Estimated by a model fitted to DFT

| Formula | Theory | Work of separation [J/m²] |
|---|---|---|
| K2SnCl6 (110) [Fm-3m]/CsCl (110) [Pm-3m] stack | ML-estimated r2SCAN+rVV10 | 0.15 |
| Ta2C (01-11) [P-3m1]/Fe (100) [Im-3m] stack | ML-estimated r2SCAN+rVV10 | 4.03 |
| PdGe (101) [Pnma]/InBi (001) [P4/nmm] stack | ML-estimated r2SCAN+rVV10 | 1 |
| BaHI (001) [P4/nmm]/LaSF (001) [P4/nmm] stack | ML-estimated r2SCAN+rVV10 | 0.17 |
| Ca4As2O (001) [I4/mmm]/BN (0001) [P6_3/mmc] stack | ML-estimated r2SCAN+rVV10 | 0.28 |
| P4/mmm CuAu(101) on P-6m2 MoP(10-11) | ML-estimated r2SCAN+rVV10 | 2.84 |
| Ni3Sn4 (20-1) [C2/m]/Sc5Si3 (0001) [P6_3/mcm] stack | ML-estimated r2SCAN+rVV10 | 2.88 |
| YNi2 (111) [Fd-3m]/Ti8C5 (01-12) [R-3m] stack | ML-estimated r2SCAN+rVV10 | 2.71 |